Estimated by a model fitted to DFT

o-HfO2 [Pca21], Ba on Hf's site next to C on O's site by ML-predicted HSE06 => binding energy (Fermi level at the host's own trapped hole's level) 0.9 eV
4H-SiC, B on Si's site next to Ni on C's site by ML-estimated HSE06 => binding energy (positive if they attract) (Fermi level at the conduction band's bottom) 0.05 eV
wurtzite GaN, Ca on Ga's site next to Hf on Ga's site by estimated HSE06 => binding energy of the neutral pair 3.28 eV